Approximate values from a learned model for materials that may not exist:

compound	symmetry	method	remark	estimated bandgap [eV]
MnP2TeO8	P-1	ML-HSE06	-	1.99
Na2LiTc2O6	C2/m	ML-HSE06	-	0.69
C12H8MnN8	P21	ML-DD-RSH-CAM with spin-orbit coupling	-	5.00
In2Sn3Si2	Pnnm	ML-HSE06	-	0.00
Li2DyAlO4	I-42m	ML-HSE06	4f levels left out	6.54
Y2C2I	C2/c	ML-HSE06	-	0.00
C8H7CoN3O2S2	P-1	ML-HSE06	-	3.10
KAgS5	Ibam	ML-HSE06	-	2.43
Nb4Co5Cu6Sn2Ge3O20	Pmm2	ML-HSE06	-	1.14
Zr3Be2Hg6Pb6S20	P-1	ML-DD-RSH-CAM with spin-orbit coupling	-	1.97
NiMnTeS	R3m	ML-HSE06	-	0.00
Be4OsO6	P3	ML-HSE06	-	1.68
MnHgTe3SbS8	P21/m	ML-HSE06	-	0.39
K3Cu(SO4)2·2H2O	P1	an ML model of an optimally tuned hybrid with spin-orbit coupling	-	6.96
Ba6V3In3C14	Cmmm	ML-HSE06	-	0.00
Y2ScF6	C2/m	ML-QSGW	-	2.65
C14H15NO7	P21	ML-HSE06	-	3.97
Sr3Ca9Al4Sb12	P-1	ML-G0W0 with spin-orbit coupling	-	1.22
Be2Zn4Ni3O9	P-421m	ML-HSE06	-	2.98
Am(OH)2I	P21/m	ML-HSE06	-	2.23
Mg8Cd7ZnO16	P-1	ML-HSE06	-	2.95
LaNiSn	F-43m	ML-HSE06	-	0.00
BaFePO	P4/nmm	ML-HSE06	-	0.46
CsIBr4	C2/c	ML-HSE06	-	2.92